About these data: all values are estimated by a machine-learned model of the named method and are neither calculated nor measured. Some random noise has been added.

If ML-r²SCAN is used for Ta5Si3 on SiGe(100) with the Ag interstitial at the interface (remark: an idealized interface), the resulting interface segregation energy (lowest-energy interface site minus semiconductor bulk site) is about -2.3 eV.
Turning to Bi on a host lattice site at the interface of Mo on SiGe(100) (remark: an idealized interface), the ML-r²SCAN energy of segregation (dopant at the optimal interface site minus dopant in the semiconductor) amounts to about -1.51 eV.
ML-r²SCAN predicts the bulk-to-interface segregation energy for one Hf atom in an interstitial position at the interface of Si(100) with an overlayer of La5Si3 (remark: an idealized interface) to be -1.88 eV.
The ML-r²SCAN functional places the interfacial segregation energy for an extra Hf atom between lattice sites located at the Si(111)/TaNi2 boundary (remark: an idealized interface) at -2.3 eV.
The ML-r²SCAN functional places the bulk-to-interface transfer energy (dopant energy at the best interface site minus that in the semiconductor) for an interface between amorphous CaO and Si(100) containing one Mg atom in place of a host Si atom (remark: an idealized interface; a learned potential made the glass) at -0.9 eV.
Q: What is the ML-r²SCAN dopant segregation energy (best interface site relative to the semiconductor interior, negative if the interface is preferred) for the Pt interstitial at the interface between Ag and Ge(111) (remark: an idealized interface)? A: -0.94 eV.
What does ML-r²SCAN give for the minimum segregation energy (interface minus semiconductor interior, at the most favourable site) of the Ni_i defect at the plane of contact between CaGe and Ge(110) (remark: an idealized interface)? -0.80 eV.
Result for interstitial H at the interface of SiGe(100) with an overlayer of NiGe (remark: an idealized interface), ML-r²SCAN level, interface segregation energy (lowest-energy interface site minus semiconductor bulk site): about -1.1 eV.
Q: What is the ML-r²SCAN segregation energy (energy change on moving the dopant from inside the semiconductor to its most stable interface site) for an interface between ZrRu (relaxed from COD 1539013) and Ge(111) containing Zn on the Ge sublattice (remark: an idealized interface)? A: -0.78 eV.
Note on the ZrSi2 (C49)/Ge(110) heterointerface hosting Sb on the Ge sublattice (remark: an idealized interface): interfacial segregation energy with ML-r²SCAN is -1.36 eV.
Entry for Te substituting for Ge sitting between the TiGe2 film and the Ge(111) surface (remark: an idealized interface): ML-r²SCAN interfacial segregation energy (energy at the preferred interface site, taking the semiconductor interior as zero) = about -2.33 eV.
ML-r²SCAN puts the segregation energy (best interface site versus semiconductor bulk, negative values favour pile-up) for an interface between Eu and SiGe(100) containing one C atom in place of a host Si atom (remark: an idealized interface) at -1.63 eV.
The best-site segregation energy (interface minus semiconductor interior) that ML-r²SCAN assigns to a single Fe interstitial placed at the ZrSi2-on-Si(110) interface (remark: an idealized interface) is -2.3 eV.
For a substitutional Mg atom at the Si(100) face beneath a layer of Ga (remark: an idealized interface), we find the ML-r²SCAN segregation energy (final minus initial energy as the dopant leaves the semiconductor interior for the best interface site) to be -2.66 eV.
Note on an interstitial Fe atom at the interface that Si(111) forms with CuAl (remark: an idealized interface): solute segregation energy (energy with the dopant at its preferred interface site less that with it in the semiconductor) with ML-r²SCAN is -2.13 eV.
